A fitted model's guesses for real and hypothetical materials.

the orthorhombic PdGe(101)/tetragonal MgGeP2(110) interface was studied in ML-r2SCAN+rVV10 with HSE06 band edges (remark: this method failed a lab check), where its electron barrier equals 1.0 eV.